Estimates, from a fitted model

# ML-estimated elastic constant C33 [GPa]; ML-estimated shear modulus μ [GPa]; ML-estimated heat conductivity [W/(m K)]; ML-estimated highest phonon frequency [meV]; ML-estimated formation enthalpy [eV per atom]
CdZn₂ = 66 31 100 18 -0.01
CaIF = 20.7 15 2.3 43 -3.0
Ga₅AgPt₂S₁₂ = 87 26 2.6 50 -0.70
Zr0.89Ti0.11O2 = 292 90 3.6 95 -3.7
Cs2Mn3Cl8 = 37.6 8 0.9 36 -1.9
VC₂ = 489 160 38 120 -0.15
Ca2NiFe4Si2 (I4/mmm) = 137 48 6.7 46 -0.33
Eu₀.₀₄Ba₀.₉₆Mg₂ = 47.0 13 9 28 -0.10
Cs₂ZnO₂ = 72 13 1.1 71 -1.6
Mg₀.₀₃₅Zr₀.₀₂₉₈La₀.₀₀₅₃Al₀.₉₃N = 335 110 16 100 -1.6
F₂ = 11.0 3.5 2.3 140 -0.22
Bi₀.₈₅As₀.₁₅ = 43.4 14 7.9 16 0.00
HoGeB₂Ir₂ = 310 78 9 89 -0.69
Fe₀.₉₉Ca₀.₀₁PO₃ (R3̄c, No. 167) = 135 46 3.8 140 -2.1
RbMnCl₃ = 56 12 1.2 33 -1.9
Dy₀.₃Ho₀.₇ = 77 25 9 16 -0.08
FeIF = 39.2 15 2.1 48 -1.4
YbSbSe₄ = 64 16 1.1 28 -0.9